Learned estimates of DFT results

[ML-r²SCAN] Cs3(TeO3)I (P3, no. 143), for T = 300 K: isotope-pure lattice thermal conductivity (LTC) = 0.4 W/(m·K)
[ML-r²SCAN+rVV10 with HSE06 band edges] ZrC(100) contact to ML Bi2Te3 (remark: this method failed a lab check): electron Schottky barrier = -0.8 eV
[ML-r²SCAN+U] Cr2GeSeO8 (Cmmm): ΔHf = -1.7 eV per atom
[ML-PBEsol] Ba3Ca3LaGdTe8 (P-3m1, no. 164): G = 22 GPa
[ML-r²SCAN+rVV10] monolayer α-In2Se3 (octahedral In down) on Sn(101): Wad (unrelaxed) = 0.5 J/m^2
[ML-DD-RSH-CAM] AgInTeSe (Cc, no. 9), Cr dopant on an In site (remark: further charges may be stable): trap level Et − Ev (0/-) = 0.5 eV
[ML-r²SCAN+rVV10 with HSE06 band edges] bcc W(110) on top of CuAlTe2(001) (remark: this method failed a lab check): electron Schottky barrier = 1.8 eV
[ML-r²SCAN] Hf4TiSn3O16 (P1, no. 1): B0 = 201 GPa
[ML-r²SCAN] Ca3Sc2Ti3Se12 (Ia-3d): effective mass of electrons = 1.6 m0
[ML-r²SCAN+rVV10] amorphous W83Pd17 oxide (remark: a learned potential made the glass): formation energy = -2.1 eV per atom
[ML-r²SCAN with HSE06's shift] HfO2-doped GeO2 glass (11 mol% HfO2) (remark: a learned potential made the glass; this method failed a lab check): estimated optical band gap Eg from the Tauc plot = 4.9 eV
[ML-r²SCAN] HfPtBi6 (P-3m1, no. 164): ΔHf = -0.1 eV per atom
[ML-r²SCAN+rVV10] amorphous Si84La16 oxynitride with 48% N (remark: a learned potential made the glass): formation energy = -2.1 eV per atom
[ML-r²SCAN] Sr2Ga2Co5Sn5 (Fmmm, no. 69): B0 = 73 GPa
[ML-HSE06] Rb2La2NpSe6 (C2/m, no. 12): estimated Eg = 2.6 eV
[ML-r²SCAN] Hf10Sn7 (P-31m): unscreened plasma frequency = 2.4 eV
[ML-r²SCAN+rVV10 with HSE06 band edges] In3AlP4 (P-43m, no. 215), C dopant on a P site (remark: further charges may be stable): trap level Et − Ev (0/-) = 0.1 eV
[ML-r²SCAN+rVV10] bilayer CdSeO3(H2O) (remark: this method failed a lab check): work of adhesion (Wad) = 0.26 J/m^2
[ML-r²SCAN] MgBa2O3 (10-11) surface (P6_1, no. 169): surface formation energy = 0.8 J/m^2
[ML-r²SCAN+rVV10] InGaS2 (11-20) surface (R3m, no. 160): surface formation energy = 0.8 J/m^2
[ML-r²SCAN] KNaSnF6 (P-31c, no. 163): effective mass of electrons = 0.8 m0
[ML-r²SCAN with HSE06 band edges] Mg2AlGe2P5 (I-4), Al vacancy, in the growth that favours it most (remark: further charges may be stable): formation energy with the Fermi level at midgap = 2.8 eV
[ML-HSE06] LiAg6F12 (P-1): optical permittivity ε_opt = 3.9
[ML-HSE06 + SOC] InxAl1−xP (x = 0.375)/ZnxMg1−xSe (x = 0.9375) interface, strained to GaAs (001) (remark: this method failed a lab check): valence band offset (In0.375Al0.625P relative to Zn0.9375Mg0.0625Se) = 0.2 eV